Machine-learning estimates for real and hypothetical materials:

[ML-r2SCAN+rVV10 with HSE06 band edges] Zr(10-10) (P63/mmc)/In4Sn3O12(001) (P-1) interface (remark: this method failed a lab check): electron barrier = -0.75 eV
[ML-DFT (r2SCAN)] monoclinic RbSi3BO8 (#5): static dielectric constant = 5.68
[ML-DFT (r2SCAN)] monoclinic NbIn2O5 (#13): mean lattice thermal conductivity with one isotope of each element at 300 K by the Boltzmann equation in r2SCAN = 3.5 W/(m K)
[ML-hybrid DFT (HSE06)] rhombohedral Ba3SeO6 (#148): predicted band gap = 4.59 eV
[ML-DFT (PBEsol)] orthorhombic ZnAu5Ag6 (#71): bulk modulus = 136 GPa
[ML-r2SCAN+rVV10] tetragonal Al3Sc8Y12Te12As5 (#129): bulk modulus = 73 GPa
[ML-DFT (r2SCAN)] tetragonal Ni7Cr (#123), neutral Ni vacancy (V_{Ni}), at the Ni-rich extreme: formation energy = 1.44 eV
[ML-r2SCAN on a learned potential's paths] tetragonal Rb2GeF6 (#123), F vacancy hopping, ion charge: -1, path: the easiest: migration barrier = 0.16 eV
[ML-r2SCAN+rVV10 with HSE06 band edges] AlP(100) (F-43m)/AlInN2(110) (Pmc21) [wurtzite (10-10)] junction: valence offset (film less substrate) = 0.95 eV
[ML-r2SCAN+rVV10 with HSE06 band edges] Cr(110) in contact with Hf-terminated SrHfO3(101) (orthorhombic perovskite type): electron barrier = 2.03 eV
[ML-r2SCAN+U and HSE06] ZnCr2CoRh2O8 (P21/c): static dielectric constant = 9.8
[ML-DFT (r2SCAN)] triclinic PuY3Li6Se3S6 (#1): predicted band gap = 0.89 eV
[ML-hybrid DFT (HSE06)] monoclinic BONH2 (#9), O vacancy (V_{O}) (remark: further charges may be stable): transition level above valence band (+1/0) = 2.82 eV
[ML-r2SCAN with HSE06 band edges] cubic SnTe3O8 (#206), Pd atom occupying a Te lattice site (Pd_{Te}) (remark: further charges may be stable): transition level above valence band (0/-1) = 1.77 eV
[ML-DFT (r2SCAN)] monoclinic Zn9Sc4Yb6Ca2O3 (#10): predicted band gap = 0.00 eV
[ML-r2SCAN+rVV10 with HSE06 band edges] Be(0001) on AlPO4(10−12) (berlinite structure): electron barrier = 3.09 eV
[ML-r2SCAN with HSE06's shift] Zr0.82Mg0.18O1.82 glass (remark: a learned potential made the glass; this method failed a lab check): predicted Tauc gap = 5.18 eV
[ML-r2SCAN+rVV10 with HSE06 band edges] CuAu(101) in contact with Na2O(110) (antifluorite type): electron barrier = 1.22 eV
[ML-DFT (PBEsol)] rhombohedral Ta5La2Sr3Si8Ge5 (#166): shear modulus = 69 GPa
[ML-DFT (r2SCAN)] cubic Pt (#225), dilute Cr impurity: heat of solution from its element = -1.54 eV
[ML-r2SCAN+rVV10] La0.8In0.08Al0.07Zn0.05O1.475 glass (remark: a learned potential made the glass): formation energy = -3.43 eV/atom
[ML-DFT (r2SCAN)] Na2Co6P (Fm-3m): formation energy = 0.14 eV/atom
[ML-r2SCAN with HSE06's shift] amorphous Nb81Lu19 oxide (remark: a learned potential made the glass; this method failed a lab check): predicted Tauc gap = 4.26 eV
[ML-r2SCAN with HSE06 band edges] Y2Au deposited on InP(100) (remark: this method failed a lab check): electron barrier = 0.00 eV
[an ML model of a dielectric-dependent hybrid+SOC] β-Al0.5In0.25Ga1.25O3/β-Al1.25In0.25Ga0.5O3, strained to β-Al0.5Ga1.5O3 (001) (remark: this method failed a lab check): hole barrier from the first layer into the second = 0.29 eV
[ML-r2SCAN+rVV10] monolayer SnO supported on VS2: unrelaxed work of separation = 0.26 J/m²
[ML-r2SCAN+rVV10] Cu2As2Se5 (C2/m): shear modulus = 13.2 GPa
[ML-r2SCANh] monoclinic AgAlMn2Sm2O8 (#14) (remark: without LO-TO splitting): highest zone-center phonon = 728 cm-1
[ML-DFT (r2SCAN)] orthorhombic Al8CO14 (#26) (remark: without LO-TO splitting): highest zone-center phonon = 1314 cm-1
[ML-r2SCAN with HSE06 band edges] Ca2BiO2(AsO4) (Cmc21), interstitial H, in the growth that favours it most (remark: further charges may be stable): formation energy with Fermi level in mid gap = 0.86 eV
[ML-hybrid DFT (HSE06)] triclinic Nb2Co2BaO8 (011) (#1), from the bulk band edges: ionization potential = 5.99 eV
[ML-RPBE] orthorhombic Ir2Ni5Hf2La2 (121) (#74): adsorption energy of CO by RPBE = -2.12 eV